# Approximate values from a learned model for real and hypothetical materials

According to ML-r2SCAN+rVV10, CaMgBr4 (C2) has a formation energy of -1.97 eV/atom.

According to ML-r2SCAN+rVV10, amorphous In47Ge39S14 oxide (remark: a learned potential made the glass) has a Young's modulus of 78 GPa.

At the ML-DFT-r2SCAN level, rhombohedral InTiSe2 (R3m) shows a plasma frequency of 3.08 eV.

At the ML-DFT-r2SCAN level, cubic BeZn3Te4 (P-43m) shows a mean lattice thermal conductivity with one isotope of each element at 300 K by the Boltzmann equation in r2SCAN of 17.2 W/(m K).

According to ML-r2SCAN+rVV10 with HSE06 band edges, Zr(0001) on ZrO2(101) (tetragonal zirconia structure) has an electron barrier of 1.12 eV.

According to ML-DFT-r2SCAN, trigonal ZnNi2O3 (P-3m1) has a mean electron effective mass of 0.33 m_e.

According to ML-DFT-r2SCAN, trigonal YAuZn (P-3m1) has an estimated band gap of 0.00 eV.

According to ML-DFT-HSE06, interstitial Y in YOCl (P4/nmm) (remark: further charges may be stable) has a transition level above valence band (+1/0) of 5.29 eV.

At the ML-DFT-r2SCAN level, the (31-1) surface of monoclinic Ca2TiSn2O8 (C2/m) shows an ionization energy of 6.52 eV.

At the ML-r2SCAN+rVV10 level, amorphous silicon phosphorus zinc hafnium oxide (P/(Si+P+Zn+Hf) = 0.19, Zn/(Si+P+Zn+Hf) = 0.09, Hf/(Si+P+Zn+Hf) = 0.04) (remark: a learned potential made the glass) shows a Young's modulus of 60 GPa.

According to ML-r2SCAN+rVV10, a dilute Te solute in Sb (R-3m) has a heat of solution from its element of -0.04 eV.

At the ML-r2SCAN+rVV10 level, trigonal KLiHfI6 (P-31c) shows a mean electron effective mass of 3.5 m_e.